Approximate values from a learned model for known or invented materials (not first-principles results).

Compound, Symmetry, Theory, Result
hexagonal Ti₂Si, P6₂22, ML-r2SCAN, bulk modulus B_0 148 GPa
K2NaBS3, C2, ML-r2SCAN+rVV10, estimated E_gap 3.01 eV